Estimated by a model fitted to DFT

* monoclinic ZrO2, Be substituting for Zr immediately neighbouring the S_O substitutional defect: ML-HSE06 pair binding energy (Be_Zr(-2) + S_O(+2) → Be_Zr–S_O(0)) 2.87 eV
* polar orthorhombic HfO2, Te_O-Y_Hf pair: ML-estimated HSE06 binding energy (positive if they attract) (Te_O(+6) + Y_Hf(+1) → Te_O–Y_Hf(+7)) 1.6 eV